Predictions of a model fitted to DFT for possibly hypothetical materials:

When Y7Ga6 (space group No. 166) is calculated with ML-r2SCAN, the atomic volume is 23.5 A^3/atom.
We ran ML-r²SCAN+rVV10 on HSr2Ga2 (space group No. 36) and found that its vl is 3.86 km/s.
We ran ML-r2SCAN on Sn2Ru2LaSr (space group No. 123) and found that its spectral width of the indefinite-permittivity range is 0.000 eV.
When GaF3 (space group R-3c) is calculated with ML-r2SCAN, the r²SCAN energy gap without spin-orbit interaction is 6.18 eV.
We ran ML-r2SCAN on GeCO4 (space group No. 1) and found that its vib. free energy (50 K) is 105.8 meV per atom.
When Na6H5I (space group No. 12) is calculated with ML-r²SCAN shifted to the HSE06 gap, the maximum theoretical PV efficiency for a 0.5-micrometer-thick absorber (direct absorption only) is 0.0 %.
When the AlGaAs (75% Al)–SiGe (84.375% Ge) heterointerface, pseudomorphic on GaAs(001) is calculated with ML-HSE06 with spin–orbit coupling, the estimated band gap Eg of Al0.75Ga0.25As is 1.94 eV.
When GaAuOS (space group No. 129) is calculated with ML-r2SCAN, the elastic modulus (E) is 71 GPa.
We ran ML-r2SCAN on Ga8In3Zn3Mn2 (space group No. 47) and found that its net magnetization is 0.004 T.
When Co7Hf2Lu5Si18 (space group No. 191) is calculated with ML-r2SCAN, the ρλ along the worst axis is 47.0 ×10⁻¹⁶ Ω m².
When Ba-site Gd in BaCN2 (barium cyanamide) (space group No. 194) (under the most favorable growth conditions for the defect) is calculated with ML-r²SCAN with HSE06 band edges (remark: further charges may be stable), the formation energy at the VBM for charge state +1 is -1.73 eV.
When Al3AuCuRhZr3 (space group No. 38) is calculated with ML-r2SCAN, the universal anisotropy index (5G_V/GR + KV/KR − 6) is 0.78.